According to ML-r2SCAN, GaLaN$_{2}$ (P2$_{1}$/c, no. 14) (remark: without LO-TO splitting) has a highest phonon wavenumber at q = 0 (without LO–TO splitting) of 682 cm⁻¹.

According to ML-r2SCAN, the interface between ScB$_{2}$ and β-Ga$_{2}$O$_{3}$(100) has an interface energy E$_{int}$ of -2.39 J m⁻².

According to ML-r2SCAN, a neutral N vacancy in Hf4Zr2Ti2N9 (Immm) (N-rich) has a ΔE$_{f}$ of 3.29 eV.

At the ML-r2SCAN+D3 level, amorphous Ge22As14Se64 (remark: a learned potential made the glass) shows an E$_{form}$ of -0.12 eV/atom.

According to ML-r2SCAN+rVV10 with HSE06 band edges, the K$_{2}$SiF$_{6}$(110) (Fm$\bar{3}$m)/RbBr(100) (Fm$\bar{3}$m) interface, coincidence cell 2 has a valence band lineup (K$_{2}$SiF$_{6}$ measured from RbBr) of -3.73 eV.

At the ML-r2SCAN level, Mn$_{4}$Ti$_{5}$ (I4/mmm, no. 139) shows a plasma frequency of 3.31 eV.

According to ML-r2SCAN, LaLi$_{4}$Ge$_{2}$ (P4$_{2}$/mnm, no. 136) has a formation energy from the elements of -0.52 eV/atom.

According to ML-r2SCAN, Ga$_{3}$ZnRb$_{6}$S$_{8}$ (P6$_{3}$mc, no. 186) has a static ε$_{r}$ of 8.2.